Surrogate-model predictions

Calculations on Li-ended LiAlO$_{2}$(101) with a Mg(0001) overlayer with estimated r2SCAN+rVV10 (remark: this method failed a lab check: a work of adhesion's change between two substrates) yield a work of separation (WoS) of 0.59 J/m2.